Learned estimates of DFT results (not simulated directly):

Q: What does ML-DFT-r2SCAN give for orthorhombic Er2HgO4 in #53 (remark: without LO-TO splitting)?
A: The highest Γ-point phonon frequency is 661 cm⁻¹.

Task: estimate the ML-DFT-r2SCAN result for cubic Al2Li8Sr15C7I21N17 in #227 (remark: without LO-TO splitting).
Answer: highest Γ-point phonon frequency 2217 cm⁻¹

Task: estimate the ML-DFT-r2SCAN result for hexagonal ZrRh2Ba3O9 in #194 (remark: without LO-TO splitting).
Answer: highest Γ-point phonon frequency 765 cm⁻¹

Task: estimate the ML-DFT-r2SCAN result for monoclinic Pt2Co3 in #12 (remark: without LO-TO splitting).
Answer: highest Γ-point phonon frequency 254 cm⁻¹

Q: What does ML-r2SCAN+rVV10 give for CsRbEr4Cu6Se10 in Cmcm (remark: without LO-TO splitting)?
A: The highest Γ-point phonon frequency is 228 cm⁻¹.

Q: What does ML-DFT-r2SCAN give for tetragonal ZnNaAs in #129 (remark: without LO-TO splitting)?
A: The highest Γ-point phonon frequency is 224 cm⁻¹.

Task: estimate the ML-r2SCAN+U result for tetragonal Fe2YbF6 in #136 (remark: without LO-TO splitting).
Answer: highest Γ-point phonon frequency 480 cm⁻¹

Task: estimate the ML-DFT-r2SCAN result for monoclinic Tl2KRb3F6 in #12 (remark: without LO-TO splitting).
Answer: highest Γ-point phonon frequency 279 cm⁻¹

Task: estimate the ML-r2SCAN+U result for trigonal GaMnNaF6 in #150 (remark: without LO-TO splitting).
Answer: highest Γ-point phonon frequency 555 cm⁻¹

Q: What does ML-DFT-r2SCAN give for tetragonal TiCdNa2O4 in #82 (remark: without LO-TO splitting)?
A: The highest Γ-point phonon frequency is 744 cm⁻¹.

Task: estimate the ML-DFT-r2SCAN result for triclinic Fe5SiNiO9 in #2 (remark: without LO-TO splitting).
Answer: highest Γ-point phonon frequency 787 cm⁻¹

Task: estimate the ML-DFT-r2SCAN result for YPdSb in F-43m (remark: without LO-TO splitting).
Answer: highest Γ-point phonon frequency 168 cm⁻¹

Task: estimate the ML-r2SCAN+rVV10 result for monoclinic HfSiPbO6 in #4 (remark: without LO-TO splitting).
Answer: highest Γ-point phonon frequency 868 cm⁻¹

Q: What does ML-r2SCAN+U give for orthorhombic Sr4Si3O10 in #64 (remark: without LO-TO splitting)?
A: The highest Γ-point phonon frequency is 1042 cm⁻¹.

Q: What does ML-r2SCAN+U give for monoclinic AgFeS2O8 in #12 (remark: without LO-TO splitting)?
A: The highest Γ-point phonon frequency is 1258 cm⁻¹.

Task: estimate the ML-r2SCAN+rVV10 result for rhombohedral Zn4Cd12Se15S in #160 (remark: without LO-TO splitting).
Answer: highest Γ-point phonon frequency 261 cm⁻¹